Estimated by a model fitted to DFT

compound & symmetry & system & theory & remark & result \\
\hline
zircon-type HfSiO$_{4}$ & - & complex formed by a vacancy on the silicon sublattice and a vacancy on the hafnium sublattice & estimated HSE06 & shallow levels aren't counted & (0/1+) donor level above the valence band 0.81 eV \\
wurtzite GaN & P63mc & La on Ga's site next to a vacancy of N & ML-predicted HSE06 & - & association energy (n-type limit, E$_{F}$ = E$_{c}$, energy released on pairing) 1.39 eV \\
alpha-Al$_{2}$O$_{3}$ & R$\bar{3}$c, rhombohedral & complex formed by an yttrium-for-aluminum substitution and a lithium-for-aluminum substitution & estimated HSE06 & - & association energy ($\mathrm{Li_{Al}}^{0}$ + $\mathrm{Y_{Al}}^{0}$ → ($\mathrm{Li_{Al}}$–$\mathrm{Y_{Al}}$)$^{0}$, energy released on pairing) 0.74 eV \\
MgO & Fm-3m & Na on Mg's site next to Se on O's site & ML-estimated HSE06 & shallow levels aren't counted & (1-/0) acceptor level above the valence band 1.83 eV \\
3C-SiC & F$\bar{4}$3m, cubic & carbon-vacancy-assisted migration of carbon-site chromium, 1- charge state & ML-estimated HSE06 & - & migration barrier 4.53 eV \\
orthorhombic Si$_{2}$N$_{2}$O & Cmc2$_{1}$, orthorhombic & tungsten interstitial migration, 1+ charge state & ML-estimated HSE06 & - & migration barrier 0.79 eV \\
monoclinic HfO2 & P21/c & Al on Hf's site next to Se on O's site & estimated HSE06 & shallow levels aren't counted & (1-/1+) transition level above the valence band 2.26 eV \\
bixbyite In$_{2}$O$_{3}$ & - & complex formed by a germanium-for-indium substitution and a calcium-for-indium substitution & estimated HSE06 & shallow levels aren't counted & (0/1+) donor level above the valence band 0.47 eV \\